Estimates for ideal, clean interfaces

Task: estimate the ML-estimated r²SCAN+rVV10 result for cubic La(111) on rhombohedral Ni$_{3}$S$_{2}$(21$\bar{3}$1).
Answer: ideal work of separation (W$_{sep}$) 2.94 J/m²